This document contains no calculations or measurements, only machine-learned estimates of what each named method would give. Some random noise has been added.

Method: ML-HSE06; property: association energy (neutral pair from neutral constituents, positive = bound); structure: Cl on O's site next to interstitial Mn in Cu2O (Pn-3m); value: 0.86 eV.
In this work, the dopant segregation energy for P on the Si sublattice at an interface site in the a-Lu0.8Ti0.2O1.6/silicon(100) stack (remark: an idealized interface; a learned potential made the glass) at the ML-r2SCAN level is about -0.5 eV.
Estimated association energy for neutral pair from neutral constituents (positive means attraction) for the (Hf_i–Br_Ge) defect complex in zinc blende Si0.5Ge0.5 (compositionally ordered alloy) (ML-HSE06): about 2.25 eV.
Checked the ML-r2SCAN work of adhesion (energy per area to part the interface into relaxed surfaces, leaving the impurity where the energy is lower) for bismuth(0001)/Ti-terminated titanium diboride (0001) with N at 1.29 monolayer coverage between film and substrate (remark: not checked against measurements) and got 0.60 J/m2.
In the ML-HSE06 description of the vacancy-centred Sb3PV cluster in Ge, the total binding energy (neutral cluster relative to all its separate neutral parts, positive if bound) is 5.76 eV.
ML-r2SCAN predicts the segregation energy (final minus initial energy as the dopant leaves the semiconductor interior for the best interface site) for substitutional Be on the Si site at the buried interface of Ag3Sn-covered silicon(100) (remark: an idealized interface) to be about -1.6 eV.
The ML-HSE06 prediction for the binding energy of the complex for neutral defects (isolated defects minus complex) of substitutional Fe on the Ga site adjacent to C at an interstitial site in gallium mononitride is 2.8 eV.
The entry for the SnBeV cluster in diamond-cubic Ge records the ML-HSE06 total complex binding energy (summed formation energies of the neutral constituents minus that of the neutral cluster) as 1.51 eV.
In this work, the work of separation (relaxed separated slabs minus the joined interface, per unit area, with the impurity on its preferred side) for the gallium(010)/sodium fluoride (001) interface with 6.7 atoms of C per square nanometre (remark: not checked against measurements) at the ML-r2SCAN level is about 0.17 J/m2.
